Cu3(TeO3)2Cl2 in C2/m, #12 by ML-r2SCAN+rVV10 shifted to the HSE06 gap → refractive index at long wavelengths 2.07
C12H8N6O2Se in C2/c, #15 by ML-r2SCAN+rVV10 shifted to the HSE06 gap → refractive index at long wavelengths 1.91
FrCoMnF6 in Imma, #74 by ML-r2SCAN+U shifted to the HSE06 gap → refractive index at long wavelengths 1.67
Ag15Nb2As3S20 in P-42m, #111 by ML-r2SCAN+rVV10 shifted to the HSE06 gap → refractive index at long wavelengths 2.46